Approximate values from a learned model for known or invented materials:

Compound, Space group, System, Functional, Remark, Result
GeO2, P42/mnm, "O migration by the vacancy mechanism, charge: -2, path: the easiest", ML-r2SCAN on a learned potential's paths, -, migration energy ΔEm 1.76 eV
Y2Pt5Ga, "Cmmm, orthorhombic", (221)-oriented surface, an ML model of the study of adsorption in HSE06+D4 (starting from r2SCAN's structures), -, ΔE_ads(CO) at the HSE06-D4 level -1.85 eV
Cs2AgScCl6, "Fm-3m, cubic", -, ML-r2SCAN, -, optical dielectric constant calculated with r2SCAN 3.27
KNbO3/KTa0.5Nb0.5O3 on BaGeO3(001), -, -, an ML model of a dielectric-dependent hybrid + spin-orbit coupling, this method failed a lab check, valence-band edge of KNbO3 above that of KTa0.5Nb0.5O3 0.12 eV
Ca2Pt3Si, "P6_3/mmc, hexagonal", (21-30)-oriented surface, ML-r2SCAN, -, surface energy γ 1.26 J/m^2
AuMo7, "R-3m, rhombohedral", (0001)-oriented surface, ML-r2SCAN, -, electron work function 4.65 eV
Ti-terminated PbTiO3(100) (tetragonal perovskite structure)/Zn(0001) interface, -, -, ML-r2SCAN+rVV10 with HSE06 band edges, -, electron Schottky barrier 0.76 eV
BeCl2, Ibam, at 300 K, ML-r2SCAN+rVV10, -, κL (isotopically pure) 4.6 W/mK